Values estimated by a neural network for known or invented materials (not simulated directly)

Hf₄CN₃ (space group #166), (01-18) slab by ML-r2SCAN+rVV10 => specific surface energy 1.98 J m⁻²
TbZn₂CuSi₂Mo₆ (space group #63), (130) slab by ML-DFT (r2SCAN) => specific surface energy 2.16 J m⁻²
BaMo₃P₁₆Pt₁₀ (space group #25), (111) slab by ML-r2SCAN+rVV10 => specific surface energy 1.66 J m⁻²
K₂BeSiS₄ (space group #70), (110) slab by ML-DFT (r2SCAN) => specific surface energy 0.19 J m⁻²
K₆Ag₆BrF₂₃ (space group #42), (111) slab by ML-DFT (r2SCAN) => specific surface energy 0.20 J m⁻²
K₆MgZr₃Si₂O₈(PO₄)₄ (space group #1), (10-1) slab by ML-r2SCAN+rVV10 => specific surface energy 0.77 J m⁻²
Nb₃W₂Si₃N (space group #12), (131) slab by ML-r2SCAN+rVV10 => specific surface energy 2.40 J m⁻²
YCu₁₃Au₇ (space group #216), (311) slab by ML-DFT (r2SCAN) => specific surface energy 1.41 J m⁻²